Surrogate-model predictions

According to ML-predicted DFT-HSE06, Lu on Hf's site next to Sn on Hf's site in monoclinic HfO2 in P21/c has a binding energy for E_F = E_v + E_g/2 (positive means attraction) of 0.06 eV.